Ca3IrN3 (space group #176); ML-DFT (r2SCAN); elastic constant (C12) 58 GPa
Rh3Cr2S2 (space group #12); ML-DFT (r2SCAN); Young's modulus 163 GPa